- amorphous Ge-doped Ta2O5 (13 cation % Ge): an ML model of a learned potential specific mass 5.92 g/cm3
- amorphous Si26Ge18S56: an ML model of a learned potential specific mass 2.16 g/cm3
- amorphous La27.5Si11.2O56.4N4.9: an ML model of a learned potential specific mass 5.41 g/cm3
- amorphous Y24.6Ta14.4O37.2N23.8: an ML model of a learned potential specific mass 6.09 g/cm3
- amorphous Si20.5La11.9Ti2.6Sc2.2O53.3N9.4: an ML model of a learned potential specific mass 4.06 g/cm3
- amorphous Ge35Se65: an ML model of a learned potential specific mass 4.05 g/cm3
- amorphous germanium-silicon-tellurium (13 at.% Ge, 16 at.% Si and 71 at.% Te): an ML model of a learned potential specific mass 4.82 g/cm3
- amorphous Si53La42Ti5 oxide: an ML model of a learned potential specific mass 4.21 g/cm3
- amorphous tin-arsenic-tellurium-selenium (11 at.% Sn, 7 at.% As, 53 at.% Te and 29 at.% Se): an ML model of a learned potential specific mass 5.25 g/cm3
- amorphous Si72Y28 oxynitride with 38% N: an ML model of a learned potential specific mass 3.47 g/cm3
- amorphous Si56La31Sr8Ti5 oxide: an ML model of a learned potential specific mass 3.90 g/cm3
- amorphous Si-Y-Ta-Mg-O (cation ratio Si:Y:Ta:Mg = 37:34:23:6): an ML model of a learned potential specific mass 4.80 g/cm3
- amorphous gallium-sulfur (14 at.% Ga and 86 at.% S): an ML model of a learned potential specific mass 2.32 g/cm3
- amorphous gallium-germanium-selenium-sulfur (5 at.% Ga, 45 at.% Ge, 13 at.% Se and 37 at.% S): an ML model of a learned potential specific mass 3.90 g/cm3
- amorphous gallium-germanium-sulfur (23 at.% Ga, 21 at.% Ge and 56 at.% S): an ML model of a learned potential specific mass 3.38 g/cm3
- amorphous Sr58Se37Sc5 oxynitride with 32% N: an ML model of a learned potential specific mass 4.21 g/cm3